BiFe3O6 [C2] | ML-r2SCAN shifted to the HSE06 gap+SOC | 589 nm refractive index: 2.51
monoclinic K5TiP3 [C2/c] | ML-r2SCAN shifted to the HSE06 gap | 589 nm refractive index: 3.10
monoclinic Pb2Au(PO4)(P2O7) [P2_1/c] | ML-r2SCAN shifted to the HSE06 gap+SOC | 589 nm refractive index: 1.96
hexagonal Dy2O2S [P6_3/mmc] | ML-r2SCAN shifted to the HSE06 gap | 589 nm refractive index: 2.21
monoclinic Na2NpVSe4 [P2/m] | ML-r2SCAN shifted to the HSE06 gap | 589 nm refractive index: 2.40
tetragonal Na2NpCl6 [P4_2/mnm] | ML-r2SCAN+rVV10 shifted to the HSE06 gap | 589 nm refractive index: 1.71
monoclinic Sr2Ca3Ga2Ru2O13 [C2/m] | ML-r2SCAN shifted to the HSE06 gap | 589 nm refractive index: 2.64
monoclinic CuP2RuO8 [P2_1/m] | ML-r2SCAN shifted to the HSE06 gap | 589 nm refractive index: 2.39
monoclinic Na3LuSc2Te6 [C2/m] | ML-r2SCAN shifted to the HSE06 gap+SOC | 589 nm refractive index: 3.35
monoclinic Fr2Cr3Ru2SeO16 [P2_1/c] | ML-r2SCAN shifted to the HSE06 gap | 589 nm refractive index: 2.36
orthorhombic TiOCl2 [C222_1] | ML-r2SCAN shifted to the HSE06 gap | 589 nm refractive index: 2.19
monoclinic Rb2BeH4 [P2_1/c] | ML-r2SCAN shifted to the HSE06 gap | 589 nm refractive index: 1.66
tetragonal Cs2MnH5 [I4mm] | ML-r2SCAN shifted to the HSE06 gap | 589 nm refractive index: 1.80
hexagonal Rb3InS2 [P-62m] | ML-r2SCAN+rVV10 shifted to the HSE06 gap | 589 nm refractive index: 2.25
orthorhombic SrCuScTe2Se [Cmcm] | ML-r2SCAN+rVV10 shifted to the HSE06 gap | 589 nm refractive index: 3.55
orthorhombic LiNb6I19 [Pmc2_1] | ML-r2SCAN+rVV10 shifted to the HSE06 gap | 589 nm refractive index: 2.60
monoclinic ordered Ta0.5Nb0.5PtSb [Pm] | ML-r2SCAN shifted to the HSE06 gap | 589 nm refractive index: 5.56
cubic MgHf3O4F6 [Fm-3m] | ML-r2SCAN shifted to the HSE06 gap+SOC | 589 nm refractive index: 1.82
trigonal CaLiRhCl6 [P-31c] | ML-r2SCAN shifted to the HSE06 gap | 589 nm refractive index: 1.96
triclinic Sm3NpO7 [P-1] | ML-r2SCAN shifted to the HSE06 gap | 589 nm refractive index: 2.05
monoclinic Ag2SeO3 [Cc] | ML-r2SCAN shifted to the HSE06 gap | 589 nm refractive index: 2.15
Ta2VCu6AsP2O21 [P-1] | ML-r2SCAN shifted to the HSE06 gap | 589 nm refractive index: 2.07
monoclinic Na2Ca4ZrNbGe4O17F [P2_1] | ML-r2SCAN shifted to the HSE06 gap | 589 nm refractive index: 1.79
orthorhombic Cs4Al2BiP [Amm2] | ML-r2SCAN+rVV10 shifted to the HSE06 gap | 589 nm refractive index: 3.14
trigonal Mg14MnNiO16 [P3_1] | ML-r2SCAN+U shifted to the HSE06 gap | 589 nm refractive index: 1.75
BaDyFe4O7 [Cmc21] | ML-r2SCAN+U shifted to the HSE06 gap | 589 nm refractive index: 2.22
KLiGdF5 [P21/c] | ML-r2SCAN shifted to the HSE06 gap | 589 nm refractive index: 1.45
monoclinic La2CoWO6 [P2_1/c] | ML-r2SCAN+U shifted to the HSE06 gap | 589 nm refractive index: 2.43
CaSb2Te4 [C2/m] | ML-r2SCAN+rVV10 shifted to the HSE06 gap | 589 nm refractive index: 5.06
monoclinic Li2PaTaP2N2 [Cm] | ML-r2SCAN shifted to the HSE06 gap | 589 nm refractive index: 4.25
orthorhombic CsDyZnTe3 [Cmcm] | ML-r2SCAN+rVV10 shifted to the HSE06 gap | 589 nm refractive index: 2.81
hexagonal Sr2Al3In2FeTe4 [P6_3mc] | ML-r2SCAN+rVV10 shifted to the HSE06 gap | 589 nm refractive index: 3.65